| crystal | functional | remark | material density [g cm⁻³] |
|---|---|---|---|
| (Al$_{2}$O$_{3}$)$_{0.481}$(GeO$_{2}$)$_{0.519}$ glass | ML-r2SCAN+rVV10 | a learned potential made the glass | 3.76 |
| Ta$_{78}$Ba$_{15}$B$_{7}$ glass (at.%) | ML-DFT (r2SCAN) | a learned potential made the glass | 12.00 |
| Zr$_{0.35}$Mg$_{0.3}$Ti$_{0.23}$Si$_{0.12}$O$_{0.508}$N$_{0.795}$ glass | ML-r2SCAN+rVV10 | a learned potential made the glass | 4.30 |
| SnO$_{2}$–SiO$_{2}$ glass (90 mol% SnO$_{2}$, 10 mol% SiO$_{2}$) | ML-r2SCAN+rVV10 | a learned potential made the glass | 6.15 |
| Ga$_{39}$Te$_{52}$Se$_{9}$ glass (at.%) | ML-r2SCAN+rVV10 | a learned potential made the glass | 5.28 |
| non-crystalline Si₀.₄₇Y₀.₄₁Al₀.₁₂Ox | ML-r2SCAN+rVV10 | a learned potential made the glass | 3.72 |
| Al$_{0.52}$Hf$_{0.32}$Si$_{0.16}$O$_{1.399}$N$_{0.228}$ glass | ML-r2SCAN+rVV10 | a learned potential made the glass | 5.48 |
| (In$_{2}$O$_{3}$)$_{0.45}$(Ga$_{2}$O$_{3}$)$_{0.217}$(TiO$_{2}$)$_{0.2}$(SnO$_{2}$)$_{0.133}$ glass | ML-r2SCAN+rVV10 | a learned potential made the glass | 6.17 |
| (Al$_{2}$O$_{3}$)$_{0.65}$(In$_{2}$O$_{3}$)$_{0.26}$(P$_{2}$O$_{5}$)$_{0.09}$ glass | ML-r2SCAN+rVV10 | a learned potential made the glass | 4.13 |
| Fe$_{82}$La$_{11}$B$_{7}$ glass (at.%) | ML-DFT (r2SCAN) | a learned potential made the glass | 7.13 |
| amorphous Zr74Nb15Mg11 | ML-DFT (r2SCAN) | a learned potential made the glass | 6.30 |
| Ge$_{25}$Te$_{32}$S$_{43}$ glass (at.%) | ML-r2SCAN+rVV10 | a learned potential made the glass | 3.90 |